Crystal; Symmetry; Functional; ε_inf
Ra2MgPoO6; Fm-3m; ML-HSE06; 4.31
Mg2CdF6; P42/mnm; ML-r2SCAN+U and HSE06; 2.06